Rb2Ce2Te3Rh2S3 [Pmmm]; ML-r2SCAN+rVV10; formation energy -1.36 eV/atom
orthorhombic TiRh₂Pt [Pmn2₁]; ML-r²SCAN; formation energy -0.79 eV/atom
monoclinic Sc₈AuIn₇O₂₄ [P2₁]; ML-r2SCANh; formation energy -2.72 eV/atom
Ca2AlSbO6 [R3]; ML-r2SCAN+rVV10; formation energy -2.84 eV/atom